ScAuSn in F-43m, H_{i} center | ML-r²SCAN with HSE06 band edges (remark: further charges may be stable) | (1+/0) level relative to the valence band maximum 0.12 eV
CuGe2Mo2O11 in P-1, Bi_{Ge} center | ML-HSE06 hybrid DFT (remark: further charges may be stable) | (1+/0) level relative to the valence band maximum 1.47 eV